# Machine-learning estimates for materials that may not exist

ML-DFT-HSE06 predicts that Cu_Te in Al2Te5 (C2/m) (remark: further charges may be stable) has a (+1/0) charge transition level above the VBM of 0.46 eV.